Machine-learned estimates follow: all values approximate what the named method would give, and none is a calculation or measurement. Some random noise has been added.

In this work, the interstitial detachment energy (cost of moving the added interstitial far from the cluster, all species neutral) for the defect in silicon made by adding an interstitial Zn atom to a vacancy whose nearest neighbours include one Ga at the ML-predicted HSE06 level is 4.49 eV.
Using ML-predicted HSE06, we find that the pair binding energy for SiGe, ordered as zinc blende (the real alloy is random) containing the B_Si substitutional defect and the Ba_Ge substitutional defect as nearest neighbours (remark: all defects neutral) is about 1.2 eV.
Density functional theory with ML-predicted HSE06 puts the interstitial trapping energy for the complex formed when the Mn interstitial joins the vacancy-centred Zn4V cluster in silicon (remark: all defects neutral) at about 1.97 eV.
The ML-predicted HSE06 prediction for the pair binding strength (energy by which the neutral pair lies below its separate neutral constituents) of substitutional Pt on the Si site and interstitial vanadium on neighbouring sites in silicon is 1.53 eV.
The cumulative binding energy that ML-predicted HSE06 assigns to the vacancy-dopant cluster ZnB3V in Si (Fd-3m) (remark: all defects neutral) is about 3.5 eV.
Within the ML-predicted HSE06 approximation, the neutral-pair binding energy (positive when the pair is more stable than its separate neutral parts) for the B interstitial immediately neighbouring substitutional Pt in Si takes the value about 2.02 eV.
Checked the ML-predicted HSE06 neutral complex binding energy for a complex of substitutional Ru on the Si site and Sc on the Si sublattice at nearest-neighbour separation in SiGe and got 0.3 eV.
This section concerns a single SeP3V defect in Ge (Fd-3m) (remark: all defects neutral), whose cumulative binding energy in ML-predicted HSE06 is 7.2 eV.
The ML-predicted HSE06 value of the defect-pair binding energy (all species neutral, positive for attraction) for one Au atom in an interstitial position paired with one S atom in an interstitial position at nearest-neighbour distance in germanium is 1.21 eV.
The short answer is that the ML-predicted HSE06 defect binding energy (pair and separate parts all uncharged, positive means bound) for Te on the Ge sublattice immediately neighbouring the Cr interstitial in Ge is 1.0 eV.
The value we adopt for the ML-predicted HSE06 total cluster binding energy of a complex of one vacancy and two Ge on adjoining lattice sites in Si (remark: all defects neutral) is about 0.8 eV.
